Estimated by a model fitted to DFT

- CaTiO3 (100)/Zn3P2 (001) junction: surrogate r2SCAN+rVV10 work of separation per unit area 0.75 J m-2
- Hf (0001)/Ti3AlN (111) junction: surrogate r2SCAN+rVV10 work of separation per unit area 4.19 J m-2
- F-43m ZnS(111)A on P63/mmc Li3As(0001): surrogate r2SCAN+rVV10 work of separation per unit area 0.97 J m-2
- RuAl (100)/NiCl2 (0001) junction: surrogate r2SCAN+rVV10 (remark: this method failed a lab check: work of separation) work of separation per unit area 0.91 J m-2